Machine-learning estimates, not calculations

compound, theory, remark, W_sep [J m⁻²]
orthorhombic ScAlN₂(010) [wurtzite (10-10)]/fluorite CaF₂(111) junction, surrogate r²SCAN+rVV10, -, 1.03
cubic LiCl(100)/tetragonal CaHI(001) junction, surrogate r²SCAN+rVV10, -, 0.19
monoclinic YTaO₄(010)/tetragonal TeO₂(110) junction, surrogate r²SCAN+rVV10, -, 0.69
cubic RbH(110)/cubic NaBr(100) junction, surrogate r²SCAN+rVV10, -, 0.36
cubic ZrRh₃(110)/monoclinic Nb₂O₅(100) junction, surrogate r²SCAN+rVV10, this method failed a lab check: work of separation, 2.13
trigonal Sc₂C(0001)/orthorhombic BaPdS₂(110) junction, surrogate r²SCAN+rVV10, this method failed a lab check: work of separation, 3.19
cubic SrTl(110)/cubic CoAl(110) junction, surrogate r²SCAN+rVV10, -, 2.18
antifluorite Na₂Te(110)/rock-salt KI(100) junction, surrogate r²SCAN+rVV10, -, 0.33
Pnma Nb2C(100) on R-3c AlF3(01-12), surrogate r²SCAN+rVV10, this method failed a lab check: work of separation, 1.1
tetragonal HfO₂(101)/orthorhombic AlGaN₂(110) [wurtzite (10-10)] junction, surrogate r²SCAN+rVV10, -, 2.04
cubic NdB₆(111)/cubic ScAl₃(111) junction, surrogate r²SCAN+rVV10, -, 2.83
CrB-type TaB(010)/orthorhombic GeSe(100) junction, surrogate r²SCAN+rVV10, this method failed a lab check: work of separation, 2.95
I4/m Ti4O5(101) on Cmcm Ta3N5(001), surrogate r²SCAN+rVV10, this method failed a lab check: work of separation, 3.19
Pnma LaYO3(001) on I-42d CuGaSe2(101), surrogate r²SCAN+rVV10, -, 1.31
tetragonal InBi(001)/orthorhombic Pt₂Ge₃(201) junction, surrogate r²SCAN+rVV10, -, 0.9
Pd(001)/molybdenum disilicide-type WSi₂(001) stack, surrogate r²SCAN+rVV10, "this method has passed no lab check, and failed one on pairs that react", 4.84
P63/mmc Ru2B3(10-11) on Im-3m Nb(110), surrogate r²SCAN+rVV10, -, 5.46
cubic TiN(100)/CsCl-type LiTl(100) junction, surrogate r²SCAN+rVV10, -, 1.26
fcc Cu(111)/orthorhombic CaNb₂O₄(010) junction, surrogate r²SCAN+rVV10, this method failed a lab check: work of separation, 1.36
trigonal BeF₂(101̄1)/cubic GaN(110) junction, surrogate r²SCAN+rVV10, -, 1
TiSi₂(001) (Cmcm)/rock-salt KI(100) junction, surrogate r²SCAN+rVV10, this method failed a lab check: work of separation, 0.3
α-Ti₃SiC₂(0001)/antifluorite Be₂C(111) junction, surrogate r²SCAN+rVV10, this method failed a lab check: work of separation, 3.97
Fd-3m Fe3O4(110) on Fm-3m Cs2ZrCl6(110), surrogate r²SCAN+rVV10, this method failed a lab check: work of separation, 0.45
Al(001)/rock salt-type HfN(001) stack, surrogate r²SCAN+rVV10, "this method has passed no lab check, and failed one on pairs that react", 2.13